Estimated by a model fitted to DFT

Crystal  Method  Remark  Interface separation energy [J/m^2]
Cmcm InI(010) on Cmcm DyCl3(021)  ML-estimated r2SCAN+rVV10  -  0.31
I41/amd MoB(001) on Pm-3m RuAl(110)  ML-estimated r2SCAN+rVV10  -  4.95
P63/mmc Cr2AlC(10-10) on I-42m Cu2ZnGeSe4(101)  ML-estimated r2SCAN+rVV10  this method failed a lab check: work of separation  1.54
I-42d ZnSiAs2(110) on P21/c Ca3WO6(010)  ML-estimated r2SCAN+rVV10  -  1.38